# Predictions of a model fitted to DFT for possibly hypothetical materials

The (100) surface plane of ordered NaSb$_{0.5}$As$_{2}$P$_{0.5}$ (space group I$\bar{4}$) was studied in ML-r²SCAN+rVV10, where its surface energy equals 0.4 J/m2.